Throughout this document, values are a machine-learned model's estimates of what the named functional would produce, not calculations or measurements. Some random noise has been added.

The surrogate r2SCAN+rVV10 functional places the work of separation after relaxation for Al(111) on MoO₂(010) with 12.4 atoms/nm² of F where the two meet (remark: this method has passed no lab check, and failed one on pairs that react) at 2.62 J/m².
Within surrogate r2SCAN, the work of separation for the Bi(0001)/tungsten carbide-structured TaN(101̄0) boundary decorated with H at an areal density of 4.0 nm^-2 (remark: not checked against measurements) comes to about 0.0 J/m².
We consider CoAl(110) bonded to MoB₂(101̄4) with 7.1e14 N atoms per square centimetre in between (remark: this method has passed no lab check, and failed one on pairs that react), for which the surrogate r2SCAN+rVV10 relaxed separation work is 3.2 J/m².
If surrogate r2SCAN is used for one Al atom in an interstitial position at the plane of contact between Os (hcp) and Si(110) (remark: an idealized interface), the resulting best-site segregation energy (interface minus semiconductor interior) is about -2.08 eV.
The predicted association energy for neutral defects (energy cost of separating the pair) for the aluminum–vacancy complex (Al<sub>Ga</sub>–V<sub>Sb</sub>) in GaSb, using surrogate HSE06, is 0.4 eV.
Q: What is the surrogate HSE06 binding energy (positive if they attract) (between neutral defects) for the zirconium–indium complex (Zr_Ge–In_Ge) in zinc-blende Si0.5Ge0.5 (alloy in an ordered configuration)? A: about 0.7 eV.
The surrogate HSE06 data give the attachment energy (one extra neutral interstitial joining a neutral cluster, positive if bound) for interstitial O attached to a vacancy whose nearest neighbours include one P in α-germanium as 1.7 eV.
For Nb on Ge's site next to Ta on Si's site in zinc-blende SiGe (F-43m, an ordered alloy), surrogate HSE06 gives the complex binding energy (neutral pair from neutral constituents, positive = bound) as about 2.3 eV.
Surrogate r2SCAN+rVV10 | Fe(110) on NiGe(011) with a sheet density of 4.7e14 B atoms per cm² between them (remark: this method has passed no lab check, and failed one on pairs that react) | film-substrate work of separation (including relaxation, with the impurity remaining on the surface where it is more stable) | 3.0 J/m²
The surrogate HSE06 data give the association energy (energy cost of separating the pair) for neutral pair from neutral constituents for a Se–Mo defect pair (Se_As–Mo_i) in zinc-blende BAs as 0.7 eV.
Property: binding energy (separated minus paired, all defects neutral); system: a single Cu adatom and one Fe atom adsorbed on the sheet in adjacent positions in the MoSe₂ monolayer lattice; surrogate HSE06 value: 0.8 eV.
With exchange and correlation described by surrogate HSE06, the pairing energy (neutral defects, positive if bound) for the F–Ge complex (F_Te–Ge_Cd) in zinc-blende cadmium telluride (F-43m) is 1.0 eV.
